Neural-network predictions for real and hypothetical materials

| Compound | Symmetry | System | Functional | Remark | Result |
|---|---|---|---|---|---|
| TaVAl2 | P4/mmm | (110) surface | ML-r2SCAN | - | electron work function 4.29 eV |
| BaZrxTi1−xO3 (x = 0.25)/SrZrxHf1−xO3 (x = 0.75) heterojunction, strained to LaScO3 (001) | - | - | an ML model of a dielectric-dependent hybrid + SOC | this method failed a lab check | valence band offset ΔE_v (positive if lower in SrZr0.75Hf0.25O3) 0.66 eV |
| K2Li2SeS (001) surface | P4mm | - | ML-r2SCAN | - | ionization potential (IP) 2.70 eV |
| Ni2In2Se5 | P-3m1 | - | ML-r²SCAN+rVV10 | - | modulus of elasticity in shear 19.7 GPa |
| Er3CuSnS7 | P6_3 | Se_S | ML-r²SCAN with HSE06 band edges | further charges may be stable; 4f levels left out | (0/-) defect level above the top of the valence band 2.50 eV |
| α-Sr | - | Zr at infinite dilution | ML-r2SCAN | - | solution energy E_sol (elemental solute reference) 1.36 eV |
| R-3c CaCO3(21-34) on P-1 In4Sn3O12(100) | - | - | ML-r²SCAN+rVV10 with HSE06 band edges | - | valence band offset ΔE_v (positive if lower in In4Sn3O12) 0.39 eV |
| amorphous Mg41Si38Al21 oxide | - | - | ML-r²SCAN with HSE06's shift | a learned potential made the glass; this method failed a lab check | estimated optical gap E_opt from Tauc extrapolation 5.74 eV |
| orthorhombic BaNb2O6 (001)/orthorhombic CrSBr (001) | - | - | ML-r²SCAN+rVV10 | this method failed a lab check | interfacial work of separation 0.26 J/m^2 |
| a-Te0.56Zr0.44O2 | - | - | ML-r2SCAN | a learned potential made the glass | static dielectric constant 18.4 |
| AgScTeSe | P3m1 | - | ML-HSE06 | - | estimated band-gap energy 1.46 eV |
| In0.5625Al0.25Ga0.1875As0.25P0.75/Al0.5Ga0.5As0.25Sb0.75 heterojunction, strained to InP (001) | - | - | ML-HSE06 + SOC | this method failed a lab check | conduction band offset ΔE_c (positive if lower in In0.5625Al0.25Ga0.1875As0.25P0.75) 0.45 eV |
| Sc3Ir2 | I4/mmm | - | ML-r²SCAN+rVV10 | - | compression modulus 119 GPa |
| HgBe4Te4 | R3m | at 300 K | ML-r²SCAN+rVV10 | - | lattice thermal conductivity κ_pure of isotopically pure material 14.6 W/mK |
| Lu2CoNi2PdC3 | P-4m2 | - | ML-r2SCAN | - | modulus of elasticity in shear 77 GPa |
| FeB2 | Pnma | (112) surface | ML-r2SCAN | - | H2O adsorption energy (r2SCAN) -0.75 eV |